Estimates for ideal, clean interfaces

When orthorhombic TiSi(110)/ZrSi2-type HfGe2(010) is calculated with surrogate r²SCAN+rVV10, the work of interfacial separation is 2.53 J/m^2. We ran surrogate r²SCAN+rVV10 on rock-salt TbTe(100)/tetragonal InGaP2(100) [zincblende (110)] (remark: this method failed a lab check: work of separation) and found that its work of interfacial separation is 0.89 J/m^2. When hexagonal Hf5Al3N(10-10)/cubic CdTe(110) is calculated with surrogate r²SCAN+rVV10 (remark: this method failed a lab check: work of separation), the work of interfacial separation is 1.46 J/m^2. We ran surrogate r²SCAN+rVV10 on cubic Nb3Pt(110)/tetragonal Ti5Te4(100) and found that its work of interfacial separation is 2.1 J/m^2. We ran surrogate r²SCAN+rVV10 on CrB-type TaB(010)/monoclinic HfO2(11-1) (remark: this method failed a lab check: work of separation) and found that its work of interfacial separation is 2.59 J/m^2. When AlB2-type YbSi2(10-11)/orthorhombic HfSi(210) is calculated with surrogate r²SCAN+rVV10, the work of interfacial separation is 1.81 J/m^2. We ran surrogate r²SCAN+rVV10 on hexagonal Dy(0001)/SnSe(100) (Pnma) (remark: this method failed a lab check: work of separation) and found that its work of interfacial separation is 1.95 J/m^2. We ran surrogate r²SCAN+rVV10 on Pm-3m TbZn(110) on Fm-3m InTe(110) and found that its work of interfacial separation is 1.79 J/m^2. When monoclinic CuAl(11-2)/bcc Ta(100) is calculated with surrogate r²SCAN+rVV10, the work of interfacial separation is 3.86 J/m^2. When cubic Li2AgSb(110)/cubic ScPtSb(110) is calculated with surrogate r²SCAN+rVV10, the work of interfacial separation is 2.02 J/m^2. When tetragonal CoPt(001)/orthorhombic YSi(111) is calculated with surrogate r²SCAN+rVV10, the work of interfacial separation is 3.55 J/m^2. We ran surrogate r²SCAN+rVV10 on hexagonal Hf5Ge3(10-10)/hexagonal WS2(0001) (remark: this method failed a lab check: work of separation) and found that its work of interfacial separation is 1.72 J/m^2.